Surrogate-model predictions

Formula	Functional	Remark	Result
film of orthorhombic NiSi(001) on cubic Nb3Ge(100)	ML-estimated r2SCAN+rVV10	-	work per unit area to separate the interface into two free surfaces 4.2 J/m2
film of cubic LaTe(100) on B1 HoAs(100)	ML-estimated r2SCAN+rVV10	-	work per unit area to separate the interface into two free surfaces 0.9 J/m2
film of rutile-type RuO2(110) on rhombohedral TlSbTe2(11-20)	ML-estimated r2SCAN+rVV10	this method failed a lab check: work of separation	work per unit area to separate the interface into two free surfaces 0.9 J/m2
film of cubic V3Si(100) on B1 LuN(100)	ML-estimated r2SCAN+rVV10	this method failed a lab check: work of separation	work per unit area to separate the interface into two free surfaces 2.6 J/m2
film of L12 VRh3(100) on tetragonal Li2CN2(101)	ML-estimated r2SCAN+rVV10	this method failed a lab check: work of separation	work per unit area to separate the interface into two free surfaces 0.8 J/m2
film of bct In(101) on cubic Fe(100)	ML-estimated r2SCAN+rVV10	-	work per unit area to separate the interface into two free surfaces 2.8 J/m2
P42/mnm V8N(100) on Fm-3m TaN(100)	ML-estimated r2SCAN+rVV10	-	work per unit area to separate the interface into two free surfaces 4.3 J/m2
film of hexagonal Hf(10-10) on cubic Sr3SnO(100)	ML-estimated r2SCAN+rVV10	-	work per unit area to separate the interface into two free surfaces 2.2 J/m2
I4/mmm Y2BiO2(001) on P63/mmc Hf(0001)	ML-estimated r2SCAN+rVV10	-	work per unit area to separate the interface into two free surfaces 3 J/m2
film of cubic Si(110) on monoclinic Sr2B2O5(001)	ML-estimated r2SCAN+rVV10	-	work per unit area to separate the interface into two free surfaces 1.2 J/m2
film of orthorhombic AgCuS(110) on tetragonal BaMoO4(001)	ML-estimated r2SCAN+rVV10	-	work per unit area to separate the interface into two free surfaces 0.5 J/m2
P63/mmc Ti2GaN(0001) on P63/mmc Lu(10-10)	ML-estimated r2SCAN+rVV10	-	work per unit area to separate the interface into two free surfaces 3.4 J/m2
film of cubic BaTe(100) on orthorhombic SiS2(010)	ML-estimated r2SCAN+rVV10	-	work per unit area to separate the interface into two free surfaces 0.2 J/m2
film of β-Ta2N(11-2-1) on tetragonal CrO2(100)	ML-estimated r2SCAN+rVV10	-	work per unit area to separate the interface into two free surfaces 3.5 J/m2
film of hexagonal NiSb(10-11) on hexagonal LaGa2(0001)	ML-estimated r2SCAN+rVV10	-	work per unit area to separate the interface into two free surfaces 2.7 J/m2
film of cubic HfRu(110) on fcc Cu(100)	ML-estimated r2SCAN+rVV10	-	work per unit area to separate the interface into two free surfaces 3.6 J/m2
film of cubic BP(111)A on rhombohedral CdCl2(0001)	ML-estimated r2SCAN+rVV10	-	work per unit area to separate the interface into two free surfaces 0.8 J/m2
film of tetragonal Ti5Se4(100) on MgAgAs-type HoAuSn(110)	ML-estimated r2SCAN+rVV10	this method failed a lab check: work of separation	work per unit area to separate the interface into two free surfaces 1.4 J/m2
film of hexagonal Nd(0001) on hexagonal WC(11-20)	ML-estimated r2SCAN+rVV10	-	work per unit area to separate the interface into two free surfaces 3.4 J/m2
film of cubic TiC(100) on C49 ZrSi2(010)	ML-estimated r2SCAN+rVV10	-	work per unit area to separate the interface into two free surfaces 2.7 J/m2
film of B2 NdHg(110) on cubic CoAl(110)	ML-estimated r2SCAN+rVV10	-	work per unit area to separate the interface into two free surfaces 2.7 J/m2
film of B1 NdTe(100) on post-perovskite CaPtO3(011)	ML-estimated r2SCAN+rVV10	this method failed a lab check: work of separation	work per unit area to separate the interface into two free surfaces 2.6 J/m2
Fm-3m TiC(100) on R-3m RbSmS2(10-14)	ML-estimated r2SCAN+rVV10	this method failed a lab check: work of separation	work per unit area to separate the interface into two free surfaces 0.7 J/m2
Ba(110)/B-ended aluminium diboride-type AlB2(0001) interface	ML-estimated r2SCAN+rVV10	this method has passed no lab check, and failed one on pairs that react	reversible work per unit area to separate the interface into two free surfaces 2.5 J/m2